Estimated by a model fitted to DFT

2H-AlN, C_N-Ga_N complex by surrogate HSE06 -> fixed-charge binding energy (q = -3) -0.66 eV
zinc-blende AlAs in F-43m, Si at a site normally held by As directly beside Ag substituting for Al by ML-estimated HSE06 -> complex binding energy, Ag_Al(0) + Si_As(-1) → Ag_Al–Si_As(-1) 0.42 eV
α-Al2O3, nearest-neighbor pair of interstitial O and a Na_i interstitial by ML-predicted HSE06 -> binding energy for E_F pinned at the valence band's top -0.23 eV
rutile SnO2, Ba_Sn-N_i pair by ML-predicted HSE06 -> energy gain upon Ba_Sn(0) + N_i(+2) → Ba_Sn–N_i(+2) 1.7 eV
hexagonal BN, first-neighbour pair formed by C substituting for N and a single Mg atom replacing B by surrogate HSE06 -> energy released by the reaction C_N(+1) + Mg_B(+1) → C_N–Mg_B(+2) 1.68 eV
Hf0.5Zr0.5O2 in hafnia's polar orthorhombic form, with Hf and Zr in alternate (001) planes, As replacing an O atom paired with a W atom occupying a Hf site by ML-predicted HSE06 -> binding energy (positive if they attract) (As_O(+3) + W_Hf(+2) → As_O–W_Hf(+5)) -0.24 eV
polar orthorhombic HfO2, N on O's site next to interstitial Fe by surrogate HSE06 -> binding energy (positive if they attract) (N_O(-1) + Fe_i(0) → N_O–Fe_i(-1)) 0.28 eV
litharge-type SnO, Ti_Sn-Cr_i pair by ML-HSE06 -> charge-conserving binding energy for Ti_Sn(0) + Cr_i(+1) → Ti_Sn–Cr_i(+1) 0.24 eV
zinc-blende SiGe, nearest-neighbour configuration of a single Zn atom replacing Ge and a single Si vacancy, an ordered alloy by ML-HSE06 -> binding energy (positive if they attract) (Zn_Ge(-2) + v_Si(0) → Zn_Ge–v_Si(-2)) 0.77 eV
bixbyite Y2O3, Nb_Y-V_O complex by ML-HSE06 -> pair binding energy at total charge +4 -0.78 eV
3C-SiC, N_i interstitial beside indium in place of one silicon atom by ML-HSE06 -> binding energy (positive if they attract) (between neutral defects) 1.51 eV
β-Ga2O3, Ca_Ga substitutional defect with Sn on the Ga sublattice as its nearest neighbour by ML-estimated HSE06 -> binding energy (positive if they attract) (between neutral defects) 3.84 eV
wurtzite BeO in P63mc, Sc on Be's site next to a vacancy of O by ML-estimated HSE06 -> pair binding energy for a Fermi level at the conduction band's bottom 3.35 eV
bixbyite In2O3 in Ia-3, nearest-neighbor pair of Ti in place of one In atom and a Se_O substitution by ML-HSE06 -> fixed-charge binding energy for Se_O(0) + Ti_In(+1) → Se_O–Ti_In(+1) 0.14 eV
silicon, F on Si's site next to Ta on Si's site by estimated HSE06 -> charge-conserving binding energy for F_Si(+1) + Ta_Si(+1) → F_Si–Ta_Si(+2) 1.04 eV
β-Si3N4, Ti_Si substitutional defect next to one Na atom in place of a host Si atom by surrogate HSE06 -> energy released by the reaction Na_Si(+1) + Ti_Si(0) → Na_Si–Ti_Si(+1) 0.56 eV
baddeleyite (ZrO2), Cl_O-Zr_O pair by estimated HSE06 -> fixed-charge binding energy for Cl_O(+1) + Zr_O(+4) → Cl_O–Zr_O(+5) 0.04 eV
zinc-blende InP, extra, interstitial Ni atom beside C substituting for P by ML-HSE06 -> binding energy of the +1 complex 1 eV
α-quartz SiO2, Te_O-Zr_Si pair by estimated HSE06 -> energy released by the reaction Te_O(-1) + Zr_Si(-1) → Te_O–Zr_Si(-2) 1.14 eV
zinc-blende ZnS, nearest-neighbour configuration of one Ag atom in place of a host Zn atom and Na substituting for Zn by surrogate HSE06 -> binding energy, neutral complex from neutral partners 0.55 eV
zinc-blende GaAs in F-43m, Zr_Ga substitutional defect adjacent to a single Be atom replacing Ga by ML-estimated HSE06 -> binding energy (positive if they attract) (between neutral defects) 1.66 eV
cubic diamond (C), O interstitial with one Cu atom in an interstitial position as its nearest neighbour by surrogate HSE06 -> binding energy (Fermi level at mid-gap) 1.04 eV
bulk 2H-MoS2, Si_Mo substitutional defect immediately neighbouring the K_Mo substitutional defect by ML-estimated HSE06 -> binding energy of the complex formed via K_Mo(-1) + Si_Mo(-1) → K_Mo–Si_Mo(-2) 1.18 eV
zircon, ZrSiO4, nearest-neighbour configuration of Ti at a site normally held by Si and In occupying one Zr site by ML-HSE06 -> pair binding energy for a Fermi level at mid-gap 0.14 eV
diamond-cubic Ge in Fd-3m, substitutional Si on the Ge site immediately neighbouring Au at a site normally held by Ge by ML-predicted HSE06 -> binding energy when E_F lies at the conduction band's bottom -0.06 eV